crystal & symmetry & functional & result \\
\hline
double perovskite CdO$_6$Sr$_2$Te & - & ML-HSE06 & predicted E$_{gap}$ 3.5 eV \\
In$_2$S$_4$Sr & Pnma, No. 62 & ML-r2SCAN & modulus of rigidity (G) 32 GPa \\